Zr2ON2 in C2/m, nickel dopant on a zirconium site (Ni(Zr)) by an ML model of the study of a defect (r2SCAN, against HSE06's band edges) (remark: further charges may be stable) => defect's formation energy in mid-gap, under the growth that favours it 4.2 eV
amorphous SiO2–HfO2 dielectric stack incorporating a layer of Ge–Sc–O with cation fractions of 50% Ge and 50% Sc by ML-r²SCAN (remark: a learned potential made the glass; this method failed a lab check; the HfO2 is largely crystalline) => threshold shift -0.09 V
Mg2ZrO4 (magnesium zirconium oxide) in C2/m, (11-1) facet by ML-r²SCAN => ionization energy 6.0 eV
Pt3Sn(111)/single-layer GaS junction by ML-r2SCAN+rVV10 => unrelaxed work of separation 0.4 J/m²
P63/m LaBr3(10-10) on F-43m InP(100) by ML-r2SCAN+rVV10 with HSE06 band edges => valence offset (film less substrate) -2.3 eV
Sb in R-3m, dilute Ag solute by ML-r2SCAN+rVV10 => heat of solution from its element 0.9 eV
SrPdPtO6 in P312, at 300 K by ML-r²SCAN => isotopically pure lattice thermal conductivity 8 W/(m K)
Ti5Si3(10-11) contact on cubic CdSe(110) by ML-r2SCAN+rVV10 with HSE06 band edges (remark: this method failed a lab check) => electron barrier -0.3 eV
β-Al0.25In0.5Ga1.25O3/β-Al1.5In0.25Ga0.25O3 heterojunction on β-Ga2O3(001) by an ML model of a dielectric-dependent hybrid + spin-orbit coupling (remark: this method failed a lab check) => electron barrier from the first layer into the second 1.1 eV
Zn-Ga-Al compound Zn6GaAl in P4/mmm, aluminum vacancy migration, path: the easiest by ML-r2SCAN+rVV10 on a learned potential's paths => migration barrier 0.9 eV
a-SiO2/SrO_x/a-HfO2 by ML-r²SCAN (remark: a learned potential made the glass; this method failed a lab check; the HfO2 is largely crystalline) => threshold shift -1.15 V
Ba2TiO4 (barium titanium oxide) in Pbam, vacancy on the oxygen sublattice (V(O)) by ML-r2SCAN with HSE06 band edges (remark: further charges may be stable) => transition level above valence band (+1/0) 3.6 eV